Estimates for ideal, clean interfaces

* hexagonal Ti₃AlC₂ (0001)/trigonal Ti₆O (0001) junction: ML-predicted r2SCAN+rVV10 work per unit area to separate the interface into two free surfaces 4.52 J/m2
* tetragonal TaO₂ (110)/W (110) [Im3̄m] junction: ML-predicted r2SCAN+rVV10 work per unit area to separate the interface into two free surfaces 2.87 J/m2
* Al(111) on Ga2O3(11−20) (corundum structure): ML-predicted r2SCAN+rVV10 (remark: this method failed a lab check: a work of adhesion's change between two substrates) reversible work per unit area to separate the interface into two free surfaces 1.83 J/m2
* cubic ZrRh₃ (110)/cubic Ca₃PN (110) junction: ML-predicted r2SCAN+rVV10 (remark: this method failed a lab check: work of separation) work per unit area to separate the interface into two free surfaces 2.43 J/m2
* CoAl(110) on Na2O(110) (antifluorite structure): ML-predicted r2SCAN+rVV10 (remark: this method failed a lab check: a work of adhesion's change between two substrates) reversible work per unit area to separate the interface into two free surfaces 1.27 J/m2
* Fd-3m NdPt2(111) on R-3 NaBiO3(0001): ML-predicted r2SCAN+rVV10 (remark: this method failed a lab check: work of separation) work per unit area to separate the interface into two free surfaces 3.74 J/m2
* tetragonal ThSiO₄ (100)/monoclinic V₂O₅ (001) junction: ML-predicted r2SCAN+rVV10 work per unit area to separate the interface into two free surfaces 0.69 J/m2
* I41/amd YPO4(100) on P63/mmc ScAl3C3(0001): ML-predicted r2SCAN+rVV10 work per unit area to separate the interface into two free surfaces 1.66 J/m2
* P63/mmc Er(0001) on Pnma BaCeO3(001): ML-predicted r2SCAN+rVV10 (remark: this method failed a lab check: work of separation) work per unit area to separate the interface into two free surfaces 2.8 J/m2
* orthorhombic Sr₂Ta₂O₇ (010)/trigonal Si₃N₄ (101̄0) junction: ML-predicted r2SCAN+rVV10 work per unit area to separate the interface into two free surfaces 2.08 J/m2
* Fm-3m Pt(111) on P213 RuSi(100): ML-predicted r2SCAN+rVV10 (remark: this method failed a lab check: work of separation) work per unit area to separate the interface into two free surfaces 4.13 J/m2
* Y (0001) on a HfSiO₄ (101) substrate: ML-predicted r2SCAN+rVV10 (remark: this method failed a lab check: a work of adhesion's change between two substrates) reversible work per unit area to separate the interface into two free surfaces 1.98 J/m2
* trigonal ZrS₂ (0001)/rhombohedral MoS₂ (0001) junction: ML-predicted r2SCAN+rVV10 work per unit area to separate the interface into two free surfaces 0.28 J/m2
* hexagonal CuS (0001)/cubic CaF₂ (110) junction: ML-predicted r2SCAN+rVV10 (remark: this method failed a lab check: work of separation) work per unit area to separate the interface into two free surfaces 0.5 J/m2
* hexagonal ZrTe (112̄0)/cubic PrCd (110) junction: ML-predicted r2SCAN+rVV10 work per unit area to separate the interface into two free surfaces 1.57 J/m2
* hexagonal Nb₅N₆ (101̄0)/orthorhombic Ni₂Si (100) junction: ML-predicted r2SCAN+rVV10 work per unit area to separate the interface into two free surfaces 3.77 J/m2